At the ML-r2SCAN+rVV10 level, C6H8CdBr2N2 (P21/m) shows a rigidity modulus of 5.8 GPa.

According to ML-r²SCAN, Ni5Ga2Hg (I4/mmm) has a Drude plasma frequency of 4.13 eV.

At the ML-r²SCAN level, Co₈Ga₇B₅ (P3m1) shows an E_form of -0.19 eV per atom.

At the ML-r2SCAN+rVV10 level, R-3m Ge4As2Te7(0001) on P-3m1 Pr2O3(0001) (remark: this method failed a lab check) shows a work of separation per unit area of 0.35 J/m2.

At the ML-r2SCAN+rVV10 level, amorphous indium gallium zirconium oxide (Ga/(In+Ga+Zr) = 0.29, Zr/(In+Ga+Zr) = 0.09) (remark: a learned potential made the glass) shows a ΔE_form of -2.03 eV per atom.

At the ML-r2SCAN+rVV10 with HSE06 band edges level, a hexagonal SrPd₅(0001)/orthorhombic zinc silicon nitride (100) stack (remark: this method failed a lab check) shows a Schottky barrier Φ_n of 2.85 eV.

At the ML-r2SCAN+rVV10 with HSE06 band edges level, a fcc gold(111)/tetragonal tin dioxide (100) stack, fit 3 (remark: this method failed a lab check) shows a Schottky barrier Φ_n of -0.23 eV.

At the ML model of a dielectric-dependent hybrid with spin–orbit coupling level, the Sr₀.₅Ca₀.₅Hf₀.₅Sn₀.₅O₃–LaGa₀.₂₅Sc₀.₇₅O₃ heterointerface grown on KNbO₃(001) (remark: this method failed a lab check) shows a VBO (Sr₀.₅Ca₀.₅Hf₀.₅Sn₀.₅O₃ relative to LaGa₀.₂₅Sc₀.₇₅O₃) of -0.76 eV.

At the ML-r²SCAN level, ScPt₆Al (P4/mmm) shows a Drude plasma frequency of 4.54 eV.

At the ML-r²SCAN level, Zr8Fe2C3N5 (C2/m) shows a bulk modulus of 226 GPa.

According to ML-r2SCAN+U and HSE06, BaCa₂Mg₂NiF₁₂ (Pba2) has a high-frequency dielectric constant of 2.12.

At the ML model of a dielectric-dependent hybrid with spin–orbit coupling level, Y0.5Bi0.5ScO3/SrTiO3 on SrZr0.75Sn0.25O3(001) (remark: this method failed a lab check) shows a VBO (Y₀.₅Bi₀.₅ScO₃ relative to SrTiO₃) of 0.26 eV.

According to ML-r2SCAN+rVV10 with HSE06 band edges, monolayer Bi2Se3 on NiAl(110) (remark: this method failed a lab check) has a Schottky barrier Φ_n of -0.71 eV.

At the ML-r²SCAN level, La₂CuZn₄Si₃ (P-4m2) shows a Drude plasma frequency of 3.09 eV.

According to ML-r²SCAN, the Mo₈P₅/gallium arsenide (001) metal-semiconductor junction has a specific interface energy γ_i of 1.23 J/m2.

According to an ML model of a dielectric-dependent hybrid with spin–orbit coupling, the Sr₀.₅Pb₀.₅TiO₃–sodium antimonate heterointerface grown on PrScO₃(001) (remark: this method failed a lab check) has a VBO (Sr₀.₅Pb₀.₅TiO₃ relative to NaSbO₃) of 1.52 eV.

At the ML-HSE level, ReBrCl₃ (Pbca) shows an estimated energy band gap of 2.33 eV.

At the ML-r2SCAN+rVV10 level, a stack of two PdS₂ monolayers (remark: this method failed a lab check) shows a separation energy per unit area of 0.400 J/m2.

According to ML-r²SCAN, a neutral N vacancy defect (Vac_{N}) in niobium dinitride (NbN₂) (Immm) (N-rich) has an E_f of -0.02 eV.

According to ML-r2SCAN+rVV10, a rock-salt magnesium oxide (100)/cubic ScNiBi(110) stack (remark: this method failed a lab check) has a work of separation per unit area of 0.69 J/m2.

At the ML-r2SCAN+rVV10 level, amorphous tantalum tellurium oxide (Ta₀.₇₇Te₀.₂₃O₂.₃₈₅) (remark: a learned potential made the glass) shows a mass density (ρ) of 7.02 g/cc.

According to ML-r2SCAN+rVV10, amorphous Ta60Se40 oxide (remark: a learned potential made the glass) has a Young's modulus of 69 GPa.

At the ML-r²SCAN level, amorphous Si43Ta34La23 oxynitride with 32% N (remark: a learned potential made the glass) shows an estimated E_g including tail states of 2.80 eV.

At the ML-r²SCAN level, a (10-10)-oriented surface of Be₄BN₂ (P-3m1) shows a work function of 3.27 eV.